Approximate values from a learned model for possibly hypothetical materials:

| compound | space group | case | method | remark | transition level above valence band (+1/0) [eV] |
|---|---|---|---|---|---|
| Sc2SiO5 | C2/c | O vacancy | ML-DFT-HSE06 | further charges may be stable | 4.29 |
| Na2S (sodium sulphide) | Fm-3m | sodium-site gadolinium | ML-DD-RSH-CAM | further charges may be stable; 4f levels left out | 4.71 |
| ScOCl (scandium oxychloride) | Pmmn | chlorine-site sulfur | ML-DFT-HSE06 | further charges may be stable | 1.97 |
| scheelite-type potassium perrhenate | - | rhenium-site vanadium | ML-r²SCAN with HSE06 band edges | further charges may be stable | 2.32 |